compound  functional  remark  valence offset (film less substrate) [eV]
LiI(110) [Fm-3m] with a CdSe(11-20) [P63mc] overlayer, coincidence cell 3  ML-r2SCAN+rVV10 with HSE06 band edges  -  0.43
CaCrO4(101) [I41/amd] with a KMgF3(100) [Pm-3m] overlayer, coincidence cell 2  ML-r2SCAN+rVV10 with HSE06 band edges  -  -1.72
MgTe2(100) [Pa-3] with a NaF(100) [Fm-3m] overlayer  ML-r2SCAN+rVV10 with HSE06 band edges  -  -3.49
Zn3Mo2O9(10-2) [P21/m] with a V2MoO8(010) [Cmm2] overlayer  ML-r2SCAN+rVV10 with HSE06 band edges  -  -0.25
CdZnTe2(100) [P-4m2] [zincblende (110)] with a NdOCl(001) [P4/nmm] overlayer  ML-r2SCAN+rVV10 with HSE06 band edges  4f levels left out  -2.61
RuAs2(010) [Pnnm] with a NaScO2(0001) [R-3m] overlayer, coincidence cell 3  ML-r2SCAN+rVV10 with HSE06 band edges  -  0.09
GaSb(110) [F-43m] with an IrSb3(110) [Im-3] overlayer  ML-r2SCAN+rVV10 with HSE06 band edges  -  0.24
Pnma YF3(010) on Pnma BaCu2Se2(001)  ML-r2SCAN+rVV10 with HSE06 band edges  -  -6.04
BaTiO3(110) [P4mm] with a ScNiSb(110) [F-43m] overlayer  ML-r2SCAN+rVV10 with HSE06 band edges  -  3.39
BaSe(100) [Fm-3m] with a Ba3In2O6(001) [I4/mmm] overlayer, coincidence cell 2  ML-r2SCAN+rVV10 with HSE06 band edges  -  -1.13
Bi2O3(10-1) [P21/c] with a SrH2(100) [Pnma] overlayer  ML-r2SCAN+rVV10 with HSE06 band edges  -  0.08
Ba2SnO4(001) [I4/mmm] with an AlN(10-10) [P63mc] overlayer  ML-r2SCAN+rVV10 with HSE06 band edges  -  1.44
Lu2O3(110) [Ia-3] with a MoS2(0001) [P63/mmc] overlayer  ML-r2SCAN+rVV10 with HSE06 band edges  -  0.58
AgCoO2(0001) [P63/mmc] with a Sb2TeSe2(0001) [R3m] overlayer  ML-r2SCAN+rVV10 with HSE06 band edges  -  0.48
ZrO2(100) [P42/nmc] with a BiOBr(001) [P4/nmm] overlayer  ML-r2SCAN+rVV10 with HSE06 band edges  -  -1.10
SiGe(110) [F-43m] with a Ga2O3(01-12) [R-3c] overlayer, coincidence cell 2  ML-r2SCAN+rVV10 with HSE06 band edges  -  -4.07
MgAl2Se4(0001) [R-3m] with a CdCN2(11-20) [R-3m] overlayer  ML-r2SCAN+rVV10 with HSE06 band edges  -  0.30
ScAlN2(100) [Pmc21] [wurtzite (11-20)] with a SrS(100) [Fm-3m] overlayer  ML-r2SCAN+rVV10 with HSE06 band edges  -  -0.64
P63mc ZnS(10-10) [4H polytype] on R-3m NaLuS2(10-14)  ML-r2SCAN+rVV10 with HSE06 band edges  -  0.07
Pbca PdSe2(001) on R-3c LaAlO3(01-12)  ML-r2SCAN+rVV10 with HSE06 band edges  -  1.32
Fm-3m ZrO2(110) on Fm-3m Rb2SnCl6(100)  ML-r2SCAN+rVV10 with HSE06 band edges  -  1.17
RbHoSe2(10-14) [R-3m] with a XeIF7(112) [I4/m] overlayer  ML-r2SCAN+rVV10 with HSE06 band edges  4f levels left out  -3.10
NdRh3O6(10-1) [C2/c] with a CaCN2(01-12) [R-3m] overlayer  ML-r2SCAN+rVV10 with HSE06 band edges  4f levels left out  -0.35
R-3c PrAlO3(10-14) on Fm-3m AgCl(110)  ML-r2SCAN+rVV10 with HSE06 band edges  4f levels left out  -0.53
NaErS2(0001) [R-3m] with a LiF(100) [Fm-3m] overlayer  ML-r2SCAN+rVV10 with HSE06 band edges  4f levels left out  -5.24
Cs2TeCl6(110) [Fm-3m] with a KHgF3(100) [Pm-3m] overlayer  ML-r2SCAN+rVV10 with HSE06 band edges  -  0.02
LiO(10-12) [P63/mmc] with a Ga2AsP(100) [P-4m2] [zincblende (110)] overlayer  ML-r2SCAN+rVV10 with HSE06 band edges  -  1.90
YNbO4(22-1) [C2/c] with an YInO3(11-20) [P63cm] overlayer  ML-r2SCAN+rVV10 with HSE06 band edges  -  0.23
R-3c InF3(01-12) on I-42d CuInS2(110)  ML-r2SCAN+rVV10 with HSE06 band edges  -  -4.82
RbLaO2(10-14) [R-3m] with a GeO2(110) [P42/mnm] overlayer, coincidence cell 3  ML-r2SCAN+rVV10 with HSE06 band edges  -  -2.47
CsF(110) [Fm-3m] with a ScAuSn(110) [F-43m] overlayer, coincidence cell 3  ML-r2SCAN+rVV10 with HSE06 band edges  -  6.05
BaSnO3(110) [Pm-3m] with a LaYO3(001) [Pnma] overlayer, coincidence cell 2  ML-r2SCAN+rVV10 with HSE06 band edges  -  0.63